Crystal & Space group & System & Theory & Median group velocity of heat-carrying phonons [km/s] \\
\hline
BeRh$_2$Te$_2$Se$_2$ & C2/m, No. 12 & calculated at 300 K & ML-r²SCAN & 2.2 \\
LiYMg$_2$S$_4$ & Pmn2$_1$, No. 31 & calculated at 300 K & ML-r²SCAN & 2.7 \\
Ca$_2$MnSe$_3$ & Pnma, No. 62 & calculated at 300 K & ML-r2SCAN+rVV10 & 2.0 \\
NaYbSiO$_4$ & Pnma, No. 62 & calculated at 300 K & ML-r²SCAN & 2.9 \\
ordered Cs$_{0.6}$Rb$_{0.4}$CrO$_2$ & P2$_1$/m, No. 11 & calculated at 300 K & ML-r2SCAN+U & 2.6 \\
ordered Ba$_{0.8}$Ca$_{0.2}$F$_2$ & I4/m, No. 87 & calculated at 300 K & ML-r²SCAN & 2.3 \\
Ca$_4$AuSb$_3$ & P2$_1$2$_1$2$_1$, No. 19 & calculated at 300 K & ML-r²SCAN & 1.8 \\
BiPtTaO$_6$ & P4$_2$nm, No. 102 & calculated at 300 K & ML-r2SCAN+U & 2.3 \\